Estimated by a model fitted to DFT

- rhombohedral MnTiO₃(0001) on top of trigonal BaMg₂P₂(0001): estimated r2SCAN+rVV10 ideal work of separation (W_sep) 1.41 J m⁻²
- α-W(110) on top of monoclinic ScNbO₄(110): estimated r2SCAN+rVV10 (remark: this method failed a lab check: work of separation) ideal work of separation (W_sep) 1.55 J m⁻²
- cubic NbC(100) on top of hexagonal Nb₂AlC(0001): estimated r2SCAN+rVV10 ideal work of separation (W_sep) 4.21 J m⁻²
- hexagonal Dy(0001) on top of cubic Sc₄C₃(110): estimated r2SCAN+rVV10 (remark: this method failed a lab check: work of separation) ideal work of separation (W_sep) 2.57 J m⁻²